Approximate values: calculated results with some random noise added.

The Ev(AgAlSe2) - Ev(RbHoO2) that approximate r²SCAN+rVV10 with HSE06 band edges assigns to a tetragonal AgAlSe2(110)/rhombohedral RbHoO2(10-11) heterostructure (remark: 4f levels left out) is about 0.3 eV.
We consider a rhombohedral ScAlCO(11-20)/rhombohedral CsICl2(10-11) heterostructure, for which the approximate r²SCAN+rVV10 with HSE06 band edges Ev(ScAlCO) - Ev(CsICl2) is about 2.49 eV.
For an orthorhombic NdGaO3(100)/cubic AlP(110) heterostructure (remark: 4f levels left out), we find the approximate r²SCAN+rVV10 with HSE06 band edges Ev(NdGaO3) - Ev(AlP) to be about -3.29 eV.
The approximate r²SCAN+rVV10 with HSE06 band edges result for the Ev(AlN) - Ev(Nb2O5) of P63mc AlN(11-20) on C2/c Nb2O5(100) is 0.50 eV.
For a tetragonal MgGeP2(100)/rhombohedral CaCN2(01-12) heterostructure, we find the approximate r²SCAN+rVV10 with HSE06 band edges Ev(MgGeP2) - Ev(CaCN2) to be about 1.88 eV.
Turning to a cubic Ag3PO4(110)/cubic SrF2(110) heterostructure, the approximate r²SCAN+rVV10 with HSE06 band edges Ev(Ag3PO4) - Ev(SrF2) amounts to 3.60 eV.
The approximate r²SCAN+rVV10 with HSE06 band edges functional places the Ev(SiC) - Ev(PbSe) for a 6H SiC(10-10)/cubic PbSe(100) heterostructure at -1.24 eV.
If you need the Ev(Ge2Sb2Te5) - Ev(SrO) for P-3m1 Ge2Sb2Te5(0001) on Fm-3m SrO(100), approximate r²SCAN+rVV10 with HSE06 band edges gives 1.01 eV.
With exchange and correlation described by approximate r²SCAN+rVV10 with HSE06 band edges, the Ev(TlBr) - Ev(Cu2WS4) for a cubic TlBr(100)/tetragonal Cu2WS4(001) heterostructure is about 1.2 eV.
